Estimates, from a fitted model

Caption: ordered Cs0.5Na0.5Br unit cell. ML-estimated elastic stiffness constant C44: 7.7 GPa.